Neither calculated nor measured, every value below is a machine-learned model's estimate of what the named method would find. Some random noise has been added.

If estimated HSE06 is used for N at an interstitial site attached to a vacancy decorated with two Te on adjacent substitutional sites in silicon, the resulting incremental binding energy (separate cluster and interstitial minus the combined complex, all neutral) is 2.6 eV.
The estimated HSE06 number for the pair dissociation energy (energy needed to split the neutral pair into isolated neutral defects) of substitutional Ag on the W site in the first coordination shell of one N atom in place of a host S atom in monolayer WS2 is 0.9 eV.
Here the defect-pair binding energy for monolayer WSe2 with a single Au atom replacing W sitting right next to one Cl atom adsorbed on the sheet (remark: all defects neutral) is given by estimated HSE06 as about 0.9 eV.
Property: film-substrate work of separation (including relaxation, with the impurity remaining on the surface where it is more stable); system: Cu(111) on B-ended aluminium diboride-type TaB2(0001) with an amount of Ti equivalent to 0.62 ML between them (remark: this method has passed no lab check, and failed one on pairs that react); estimated r2SCAN+rVV10 value: 4.13 J/m2.
Turning to the Bi(0001)/Pd2Si(0001) (Fe2P structure) stack with 4.2 atoms/nm² of O between the layers (remark: not checked against measurements), the estimated r2SCAN work of separation amounts to about 0.3 J/m2.
The pair binding energy (energy of the isolated neutral defects minus that of the neutral pair) obtained with estimated HSE06 for Au on the Si sublattice directly beside an extra Pt atom between lattice sites in SiGe (F-43m) is 1.4 eV.
Going by estimated r2SCAN+rVV10, the work of separation for the Pt(111)/SiO2(001) (α-cristobalite structure) junction incorporating 9.0e14 N atoms per square centimetre (remark: this method failed a lab check: a work of adhesion's change between two substrates) should be 0.9 J/m2.
In this work, the segregation energy (dopant energy at the best interface site minus that inside the semiconductor) for an interface between ZrPt3 and SiGe(001) containing substitutional Bi on the Si site (remark: an idealized interface) at the estimated r2SCAN level is -0.2 eV.
